Surrogate-model predictions

With estimated r2SCAN+rVV10, we obtain for a Zr₂Ni (101)/PdCoO₂ (011̄2) stack a work of separation of 4.1 J m-2. Calculations on a Mo₂C (010)/AlTi₄N₃ (0001) stack with estimated r2SCAN+rVV10 yield a work of separation of 5.1 J m-2. With estimated r2SCAN+rVV10, we obtain for a Cu₆Sn₅ (001)/PrMg (110) stack a work of separation of 2.2 J m-2. With estimated r2SCAN+rVV10, we obtain for a Mo₅Ge₃ (100)/body-centered cubic W (100) stack a work of separation of 3.8 J m-2. Calculations on Ir(001) on TaB(101) (CrB structure) with estimated r2SCAN+rVV10 (remark: this method has passed no lab check, and failed one on pairs that react) yield a work of separation of 5.2 J m-2. With estimated r2SCAN+rVV10, we obtain for a Zr₅Te₄ (100)/Ga₂AsP (112) [zincblende (110)] stack (remark: this method failed a lab check: work of separation) a work of separation of 0.9 J m-2. Calculations on a NbAs (001)/Nb (111) stack with estimated r2SCAN+rVV10 yield a work of separation of 4.6 J m-2. Calculations on the Fe (110)/MgTiO₃ (101̄4) interface with estimated r2SCAN+rVV10 (remark: this method failed a lab check: a work of adhesion's change between two substrates) yield a work of separation of 1.7 J m-2. With estimated r2SCAN+rVV10, we obtain for P63/mmc Ru2B3(10-10) on I-42m Cu2ZnGeSe4(101) (remark: this method failed a lab check: work of separation) a work of separation of 2.1 J m-2. With estimated r2SCAN+rVV10, we obtain for a CoAl (110)/MgPd (100) stack a work of separation of 3.4 J m-2. Calculations on the Ce (111)/Si-terminated Mo₅Si₃ (110) interface with estimated r2SCAN+rVV10 (remark: this method has passed no lab check, and failed one on pairs that react) yield a work of separation of 3.1 J m-2. Calculations on a ZrB₁₂ (100)/LaRh₂ (100) stack with estimated r2SCAN+rVV10 yield a work of separation of 3.8 J m-2. With estimated r2SCAN+rVV10, we obtain for a NdB₃O₆ (101̄)/Pb₂OClF (010) stack a work of separation of 0.4 J m-2. With estimated r2SCAN+rVV10, we obtain for P63/mmc Dy(0001) on P6222 TaGe2(0001) a work of separation of 3.2 J m-2. Calculations on a Mo₃Si (111)/Mo₂C (101) stack with estimated r2SCAN+rVV10 yield a work of separation of 5.1 J m-2. With estimated r2SCAN+rVV10, we obtain for I4/mmm WSi2(110) on R-3m RbYS2(0001) (remark: this method failed a lab check: work of separation) a work of separation of 0.3 J m-2.